These calculated values have been blurred a little, so none is exact.

Entry for Br_i at the Si0.5Ge0.5/Si(110) heterointerface (1.19×10¹⁴ atoms/cm²) (remark: another sort of site lies lower; the alloy is an ordered stand-in): approximate HSE interfacial segregation energy (Si bulk reference) = -0.26 eV.
According to approximate r²SCAN, the segregation energy from bulk GaN for a substitutional Al impurity (Ga or In site) at the In0.25Ga0.75N/GaN(0001) interface (2.85×10¹⁴ atoms/cm²) equals -0.05 eV.
For the interfacial segregation energy (Si bulk reference) of Si0.5Ge0.5 on (001) Si with Bi substitution for either Ge or Si at the interface (1.69×10¹⁴ atoms/cm²) (remark: the alloy is an ordered stand-in), approximate r²SCAN yields about 0.0 eV.
This section concerns Si0.5Ge0.5 on (111) Si with Tl substitution for either Ge or Si at the interface (0.65×10¹⁴ atoms/cm²) (remark: the alloy is an ordered stand-in), whose segregation energy from bulk Si0.5Ge0.5 in approximate r²SCAN is about 0.07 eV.
Approximate HSE segregation energy from bulk GaAs for Be in place of Ga or In at the interface of In0.5Ga0.5P on GaAs(001) (1.56×10¹⁴ per cm²): about 0.06 eV.
The table lists the approximate r²SCAN interfacial segregation energy (Si bulk reference) for Be in place of Ge or Si at the interface of Ge on Si(110) (1.59×10¹⁴ per cm²) as about -1.15 eV.
At the approximate r²SCAN level, the interfacial segregation energy (Ge bulk reference) for Cl_i at the Si0.5Ge0.5/Ge(001) heterointerface (1.55×10¹⁴ atoms/cm²) (remark: the alloy is an ordered stand-in) is -0.20 eV.
For reference, the approximate HSE segregation energy from bulk GaAs for the fluorine interstitial at the interface between In0.5Ga0.5P and the GaAs(001) substrate (1.56×10¹⁴ atoms/cm²) is -0.26 eV.
Q: What is the approximate HSE segregation energy from bulk In0.5Ga0.5P for Be in place of Al, Ga or In at the interface of In0.5Al0.5P on In0.5Ga0.5P(001) (1.55×10¹⁴ per cm²)? A: about 0.0 eV.
The segregation energy from bulk In0.25Ga0.75N for interfacial N-site Bi in the In0.25Ga0.75N/GaN(0001) heterostructure (2.85×10¹⁴ atoms/cm²), according to approximate HSE, is -0.12 eV.
Note that the approximate HSE interfacial segregation energy (Ge bulk reference) for Ge on (111) Si with Sb substitution for either Ge or Si at the interface (1.95×10¹⁴ atoms/cm²) is about -0.19 eV.
Our approximate r²SCAN estimate of the segregation energy from bulk In0.5Ga0.5P for a substitutional Mg impurity (Ga or In site) at the In0.5Ga0.5P/GaAs(001) interface (1.56×10¹⁴ atoms/cm²) is -0.2 eV.
Our approximate r²SCAN estimate of the segregation energy from bulk Si0.5Ge0.5 for Si0.5Ge0.5 on (111) Si with C substitution for either Ge or Si at the interface (0.65×10¹⁴ atoms/cm²) (remark: the alloy is an ordered stand-in) is -0.13 eV.
With exchange and correlation described by approximate HSE, the segregation energy from bulk In0.5Al0.5As for Fe in place of Al or In at the interface of In0.5Al0.5As on InP(001) (1.43×10¹⁴ per cm²) is about -0.1 eV.
